Estimates, from a fitted model

ML-estimated linear expansion coefficient [10⁻⁶/K]:
S2F6 | 36.6
O4PbTe | 11.1
PrCS3F | 15.9
FeSi0.25Hf0.75O3 | 6.8
Hf0.7Ce0.3O2 | 6.6
Sr2HgN2 | 14.5
Ta2SB0.95C0.05 | 7.5
GdAl2P2 | 8.1
Zr6Ge2As | 9.8
ErBrO | 16.7
CaCu3Ti3.8Fe0.2O12 | 9.4
Ag0.92Li0.08Cl | 31.2
MnCo6O8 | 12.2
Sr4Ta2O9 | 11.3
RbSmBr3Cl | 30.3
BaInLuO4 | 10.2
Ta2Ga3 | 9.6
Rh3Ge2 | 11.8
RbAl(GeO3)2 | 8.1
Ti1.54Ni0.46 | 10.6
Sr3TbTaW3O16 | 9.3
Ti0.66Zr0.34 | 7.7
LiTb3InP3S14 | 12.2
Ca0.3FeMn0.7O6Si2 | 8.9